Estimated by a model fitted to DFT

- baddeleyite-type HfO2, Na(i)-N(i): ML-HSE06 hybrid DFT (remark: shallow levels aren't counted) transition level (4+/3+) below E_c 4.77 eV
- hafnon (HfSiO4), Be(Hf)-B(Si): surrogate HSE06 hybrid DFT (remark: shallow levels aren't counted) acceptor level (0/1−) below E_c 5.83 eV
- theta-Al2O3, Ga(Al)-C(O): ML-predicted HSE06 hybrid DFT (remark: shallow levels aren't counted) transition level (4+/3+) below E_c 5.25 eV
- 4H-SiC (P63mc), Ba on Si's site next to interstitial Fe: estimated HSE06 hybrid DFT (remark: shallow levels aren't counted) double acceptor level (1−/2−) below E_c 0.03 eV
- α-quartz SiO2 (P3221), interstitial Li next to interstitial Na: surrogate HSE06 hybrid DFT (remark: shallow levels aren't counted) transition level (2+/0) below E_c 2.66 eV
- C (Fd-3m), Si on C's site next to interstitial F: ML-predicted HSE06 hybrid DFT (remark: shallow levels aren't counted) acceptor level (0/1−) below E_c 4.53 eV
- diamond cubic Si, Cl(i)-Au(Si): ML-predicted HSE06 hybrid DFT (remark: shallow levels aren't counted) donor level (1+/0) below E_c 0.86 eV
- hexagonal La2O3, complex of the vanadium interstitial and a nitrogen substitutional on oxygen: surrogate HSE06 hybrid DFT (remark: shallow levels aren't counted) transition level (5+/4+) below E_c 4.03 eV
- Si2N2O (Cmc21), La on Si's site next to Sr on Si's site: estimated HSE06 hybrid DFT (remark: shallow levels aren't counted) donor level (1+/0) below E_c 5.32 eV
- cubic Y2O3 (Ia-3), Zn on Y's site next to Zn on Y's site: surrogate HSE06 hybrid DFT (remark: shallow levels aren't counted) transition level (2−/4−) below E_c 0.13 eV
- ceria (CeO2) (Fm-3m, cubic), Zn(Ce)-As(O): surrogate HSE06 hybrid DFT (remark: shallow levels aren't counted) transition level (7+/5+) below E_c 3.31 eV
- tetragonal rutile SnO2, Va(Sn)-Li(Sn): ML-estimated HSE06 hybrid DFT (remark: shallow levels aren't counted) triple acceptor level (2−/3−) below E_c 0.82 eV
- rhombohedral perovskite LaAlO3, N(O)-Ge(La): surrogate HSE06 hybrid DFT (remark: shallow levels aren't counted) transition level (2−/4−) below E_c 0.14 eV
- β-Ga2O3, O(i)-N(O): ML-estimated HSE06 hybrid DFT (remark: shallow levels aren't counted) transition level (4+/3+) below E_c 3.63 eV
- α-GaN, O(i)-In(Ga): estimated HSE06 hybrid DFT (remark: shallow levels aren't counted) donor level (1+/0) below E_c 2.82 eV